ML-r2SCAN gives Si7Pt in Im-3m, No. 229 an rms Fermi velocity ⟨v_F²⟩^(1/2) of 4.46 ×10⁵ m/s.